Estimates, from a fitted model

For each compound: ML-estimated band gap energy [electron-volts]; ML-estimated highest Raman-active frequency [cm⁻¹]; ML-estimated isotropic shear modulus [GPa]
MgF1.8Br0.2: 9.02 570 45.4
Fe4Bi6O15: 2.12 660 35.0
Cs2Hg2.99Cd0.01S4: 2.77 340 11.1
Pr2S2O: 2.73 420 39.0
Ge0.09Te0.06Pb0.94Se0.91: 0.25 70 24.1
Ca3Ti2O7: 3.44 790 84
In32Ir6O21: 1.05 510 41.4
Cu2CdSnSSe3: 1.09 310 21.1
Cs3Sb1.28Bi0.72Cl9: 2.81 310 7.7
Ag0.08Cu4.92O10V2: 1.96 910 37.4
Ta2Mn2Zn2O9: 3.19 800 58
CrCeCuS3: 0.95 350 38.2
Al9Cr2Si4HO24: 5.26 1400 89
Ce0.7Nd0.3O1.9: 3.17 550 76
NaEuSiS4: 1.88 530 15.7
Y0.99Nd0.01SeBO2: 3.42 1500 19.3